Machine-learning estimates for known or invented materials

Ag2B2Te3Se (C2), (11-1) surface; ML-r2SCAN meta-GGA; surface energy σ 0.21 J/m^2
CuF5In (C2/c); ML-HSE06 hybrid DFT; predicted energy gap 4.87 eV
wurtz-stannite Cu2HgSe4Si, lanthanum on the mercury site; ML-HSE06 hybrid DFT (remark: further charges may be stable); (+/0) charge transition level above the VBM 1.05 eV
GaN with an a-B0.7Ba0.3O1.35 overlayer; ML-r2SCAN with hybrid band edges (remark: a learned potential made the glass; this method failed a lab check); electron barrier height 2.83 eV
Y4GaS3 (Pm-3m), (111) surface; ML-RPBE; O adsorption energy (RPBE) -1.95 eV
BiGaO3(001) (Pcca) with an Al(110) (Fm-3m) overlayer; ML-r2SCAN+rVV10 (remark: this method failed a lab check); work per unit area to separate the interface into two free surfaces 1.43 J/m^2
Cu8Mo(411) surface (I4/mmm); ML-r2SCAN meta-GGA; surface energy σ 1.78 J/m^2
InLu15O24 (C2); ML-r2SCAN meta-GGA (remark: without LO-TO splitting); highest optical phonon frequency at Γ 614 cm⁻¹